Estimated by a model fitted to DFT

Crystal	Functional	Work of separation [J/m²]
P-421m BaS3(100) on Pmmm KAuO2(011)	ML-estimated r²SCAN+rVV10	0.8